Estimated by a model fitted to DFT

Crystal  Symmetry  Case  Theory  Result
α-Al2O3  R-3c  Br on O's site next to interstitial Li  estimated DFT-HSE06  pairing energy ((Br_O-Liᵢ)²⁻ from Br_O¹⁻ + Liᵢ¹⁻, energy cost of separating the pair) 0.74 eV
bixbyite indium(III) oxide  #206  Be_In-F_O complex  ML-DFT-HSE06  pairing energy (Fermi energy at the conduction band edge, energy cost of separating the pair) 0.9 eV